Formula	Space group	System	Method	Remark	(+/0) donor level above the valence band [eV]
monoclinic N2 Pt1 S2	C2/m	C$_{N}$	ML-HSE06 hybrid DFT	further charges may be stable	1.5
tetragonal neodymium orthophosphate (NdPO$_{4}$)	I4$_{1}$/acd	V$_{O}$	ML-r2SCAN with HSE06 band edges	further charges may be stable; 4f levels left out	2.6
Bi4P2O11	P-1	Sn on Bi's site	ML-HSE06 hybrid DFT	further charges may be stable	2.2
monoclinic lithium orthoborate (Li$_{3}$BO$_{3}$)	P2$_{1}$/c	Ho$_{Li}$	ML-HSE06 hybrid DFT	further charges may be stable; 4f levels left out	5.4
ScNbO4	Pnc2	N on O's site	ML-HSE06 hybrid DFT	further charges may be stable	1.8
orthorhombic La2 S4 Zn1	Pnma	Eu$_{Zn}$	ML-HSE06 hybrid DFT	further charges may be stable	1.2
orthorhombic I1 La1 O9 V2	Pbcm	Mo$_{V}$	ML-r2SCAN with HSE06 band edges	further charges may be stable	3.0
rhombohedral Al1 P1 S1 Zn1	R3m	V$_{P}$	ML-HSE06 hybrid DFT	further charges may be stable	1.6
ZnO	P63mc	Ga on Zn's site	ML-PBE0	further charges may be stable	3.0
ZnTiF6	R-3	O on F's site	ML-HSE06 hybrid DFT	further charges may be stable	1.5
cubic As7 In8 P1	F$\bar{4}$3m	H$_{i}$	ML-HSE06 hybrid DFT	further charges may be stable	0.5
PtS3	P21/m	Br on S's site	ML-HSE06 hybrid DFT	further charges may be stable	0.6
monoclinic Ca4 O5 Sr1	C2/m	F$_{O}$	ML-r2SCAN with HSE06 band edges	further charges may be stable	5.2
monoclinic O9 Sr1 Te1 W2	P2$_{1}$	Te$_{Sr}$	ML-r2SCAN with HSE06 band edges	further charges may be stable	3.2
tetragonal As1 Ba1 F1 Mg1	P4/nmm	W$_{As}$	ML-HSE06 hybrid DFT	further charges may be stable	0.9
orthorhombic water (H$_{2}$O)	C222$_{1}$	H$_{O}$	ML-r2SCAN with HSE06 band edges	further charges may be stable	4.1